Rough figures, taken from calculations and perturbed at random

C on Si's site next to Pt on Si's site in silicon was studied in approximate HSE06, where its binding energy in the neutral charge state equals 0.82 eV.

Within approximate HSE06, a nearest-neighbor pair of Zr at a Si site and Zr substituting for Si in α-quartz SiO2 is found to have a +1/0 level relative to the VBM of 0.5 eV.

Within approximate HSE06, a complex of a single Ti atom replacing Ga and a single Cl atom replacing O at nearest-neighbour separation in beta-Ga2O3 (C2/m) is found to have a reaction energy gain for Cl_O(+1) + Ti_Ga(+1) → Cl_O–Ti_Ga(+2) of -0.78 eV.

Within approximate HSE06, Y on the Hf sublattice with the S-on-O substitution as its nearest neighbour in monoclinic HfO2 (P21/c) (remark: S_O–Y_Hf(+7) may not be converged; S_O(+8) may not be converged; a level of S_O–Y_Hf may be missing) is found to have a binding energy (positive if they attract) (S_O(+8) + Y_Hf(-1) → S_O–Y_Hf(+7)) of 1.81 eV.

Within approximate HSE06, the N_O-V_Al pair in rhombohedral LaAlO3 (R-3c) (remark: the host may rearrange around N_O–v_Al(+4); the host may rearrange around v_Al(+1)) is found to have a complex binding energy for total charge +4 of 7.23 eV.

Within approximate HSE06, the F_O-N_O pair in α-Al2O3 (remark: F_O–N_O(+4) may not be converged; the host may rearrange around F_O–N_O(+4)) is found to have an energy of the +4/+3 transition above the valence band top of 0.36 eV.

Within approximate HSE06, the V_Zr-H_i pair in monoclinic ZrO2 (remark: the host may rearrange around v_Zr–H_i(+1); the host may rearrange around v_Zr(0); v_Zr can rearrange into a lower defect) is found to have a binding energy (attraction positive) for v_Zr(0) + H_i(+1) → v_Zr–H_i(+1) of 0.91 eV.

C on O's site next to a vacancy of O in bixbyite In2O3 was studied in approximate HSE06 (remark: C_O–v_O(+6) may not be converged; the host may rearrange around C_O–v_O(+4)), where its +6/+4 transition level relative to the CBM (downward) equals 1.17 eV.